Estimated by a model fitted to DFT

At the surrogate r²SCAN+rVV10 level, a Cd (0001)/rock salt-structured ScN (001) stack (remark: this method failed its lab check) shows an interfacial cleavage energy of 0.7 J/m².

At the surrogate r²SCAN+rVV10 level, Im-3m Nb(100) on I-4 ZnAl2Te4(100) (remark: this method failed a lab check: work of separation) shows a work of separation (WoS) of 2.1 J/m².